Machine-learning estimates for materials that may not exist (not calculations):

* molybdenum in hexagonal close-packed cobalt at 650 K: ML-r2SCAN Gibbs free energy of grain boundary segregation -0.25 eV
* CaScCrCu₂Se₅ [P1̄]: ML-r2SCAN effective mass of a hole (m*h) 0.83 m_e
* AlSnO(SbO3) [Pnma]: ML-r2SCAN ε(0) 14.7
* erbium ruthenium oxide (ErRu₃O₉) [C2], T = 300 K: ML-r2SCAN lattice thermal conductivity without isotope scattering 5.9 W/(m K)
* ytterbium hafnium tantalum telluride (YbHfTaTe₆) [P1]: ML-r²SCAN+D4 ΔEf -0.85 eV/atom
* 1L-GaTe/yttrium(0001) interface: ML-r²SCAN+rVV10 with HSE06 band edges (remark: this method failed a lab check) n-type Schottky barrier 1.00 eV
* GaAs0.0625Sb0.9375/InAs0.25P0.4375Sb0.3125 on GaSb(110): ML-HSE06 + SOC (remark: this method failed a lab check) valence band step from InAs₀.₂₅P₀.₄₃₇₅Sb₀.₃₁₂₅ to GaAs₀.₀₆₂₅Sb₀.₉₃₇₅ 0.40 eV
* Mo(110) on Li2CO3(001) (zabuyelite structure): ML-r²SCAN+rVV10 with HSE06 band edges n-type Schottky barrier 3.33 eV